# Approximate values from a learned model for known or invented materials (not simulated directly)

[ML-r²SCAN] TiAgB6PtS12 (space group P-1): valence-band hole effective mass = 4.0 m0
[ML-r²SCAN] O3Mn4Sn4 (space group Immm), (121) surface: E_vac − EF = 4.06 eV
[ML-r²SCAN] BiLuCa2O6 (space group P2_1/c): formation energy from the elements = -2.68 eV/atom
[ML-r²SCAN] C20H14MnO10 (space group P-1): formation energy from the elements = -0.51 eV/atom
[ML-r2SCAN and r2SCAN+rVV10] tellurium disulfide (space group C2): total (electronic + ionic) dielectric constant = 11.6
[ML-r2SCAN+rVV10 with HSE06 band edges] molybdenum(IV) telluride (space group P-6m2), Nb dopant on a Mo site (remark: further charges may be stable): (-/0) charge transition level above the VBM = 0.19 eV
[ML-r2SCAN+U] Ti3Ni2O8 (space group R-3m): B0 = 148 GPa
[an ML model of a dielectric-dependent hybrid + spin-orbit coupling] interface of Ca0.5Pb0.5Hf0.25Sn0.75O3 with Pb0.5Sr0.5HfO3 on LaGa0.25In0.75O3(001) (remark: this method failed a lab check): band offset VBM(first layer) − VBM(second layer) = -0.15 eV
[ML-r2SCAN+U] ReTi2Sm4O12 (space group R-3): formation energy from the elements = -3.40 eV/atom
[ML-r²SCAN] Cu2Si5Sn5Rh2 (space group C2): shear modulus of elasticity = 40.2 GPa
[ML-r²SCAN] Nb0.73B0.18Y0.09O2.23 glass (remark: a learned potential made the glass): εs = 18.9
[ML-r²SCAN] Ge0.21Te0.56Se0.23 glass (remark: a learned potential made the glass): εs = 19.7
[ML-r2SCAN+rVV10 with HSE06 band edges] film of cubic InAs (100) on rhombohedral NaLuS2 (0001), lattice match 2: band offset VBM(film) − VBM(substrate) = 1.63 eV
[ML-r²SCAN] ZrPdB (space group Cmcm): estimated energy gap = 0.00 eV
[ML-r²SCAN] GaVTiN(10-13) slab (space group P6_3mc): E_surf = 2.00 J m⁻²
[ML-r²SCAN] Ca6GeN2Se (space group Fm-3m): shear modulus of elasticity = 47.3 GPa
[ML-r²SCAN] BaGe2SnP (space group I4mm): estimated energy gap = 0.00 eV
[ML-r²SCAN] Ni2Cu3AlCa4Ge2 (space group I-4m2): estimated energy gap = 0.00 eV
[ML-r²SCAN] Cu4Si9Sn3Ge4As12 (space group Cm): total (electronic + ionic) dielectric constant = 16.4
[ML-r2SCAN+rVV10 with HSE06 band edges] Ni (111) on orthorhombic perovskite-type YAlO3 (010): n-SBH = 4.12 eV
[ML-r2SCAN+rVV10] cubic SrPd2 (100) on a perovskite CaSnO3 (001) substrate, lattice match 2 (remark: this method failed a lab check): work per unit area to separate the interface into two free surfaces = 2.00 J m⁻²
[ML-r²SCAN] TaBiCa2O6 (space group C2/m), neutral Ca vacancy, under calcium-rich conditions: E_f = 7.00 eV
[ML-r2SCAN with HSE06 band edges] TaRh3 on 6H-SiC(0001) (remark: this method failed a lab check): n-SBH = 1.50 eV
[ML-r²SCAN] BeMgSe2 (space group I-42d): isotopically pure average lattice thermal conductivity at 300 K (r2SCAN, BTE) = 21.6 W/m-K
[ML-r2SCAN with HSE06 band edges] cesium ditungstate (space group P-1), Ti dopant on a Cs site (remark: further charges may be stable): (0/+) charge transition level above the VBM = 4.28 eV
[ML-r2SCAN+rVV10] SiCaOxNy glass (Si:Ca = 77:23, O:N = 30:70) (remark: a learned potential made the glass): formation energy E_f = -1.73 eV/atom
[ML-r2SCAN+rVV10] Gd5InSn5Te8 (space group Ibam): B0 = 51.7 GPa
[ML-r²SCAN] Si–B glass (88 at.% Si and 12 at.% B) (remark: a learned potential made the glass; the modulus is about 15% above a fully relaxed glass's): modulus of elasticity in tension = 102 GPa
[ML-r²SCAN] Fe3Hf (space group P6_3/mmc): r2SCAN plasma frequency = 3.14 eV
[ML-r²SCAN] In3Pd8Ni(1 1 0) slab (space group Fmmm): E_vac − EF = 4.55 eV
[ML-r²SCAN] Hg3Ga3Cd6Al14Ca4(1 0 0) slab (space group P4): E_surf = 0.76 J m⁻²
[ML-r²SCAN] a-HfO2 with a Zr3Pt overlayer (remark: a learned potential made the glass; this method failed a lab check): effective work function = 3.49 eV